Estimates, from a fitted model

# ML-estimated forbidden gap [electronvolts]; ML-estimated thermal conductivity [W/(m K)]
HgMgN | 0.87, 9.8
Ga0.9Al0.1PO4 | 7.03, 3.29
Cd0.8Mg0.2Se | 2.16, 2.88
LiAsWO6 | 3.75, 4.02
NdClS | 2.90, 1.55
KY(SO3)2 (Pnma) | 5.97, 1.83
Mg6B3BiO12 | 4.01, 3.10
Na6Ga4HgAs4S4 | 1.71, 1.06
SrGa2Se4 | 2.93, 1.43
Mg0.92Cd0.08Te | 3.21, 3.26
Be2HgTe5 (Pnma) | 0.92, 1.45
CuAl0.99Ga0.01S2 | 3.45, 3.70
CaSF (C2/m) | 2.89, 2.69
Ag8GeO6 | 1.47, 0.96
Ag2MgHfS4 | 2.21, 0.68
CeSbSe3O3 | 1.76, 1.70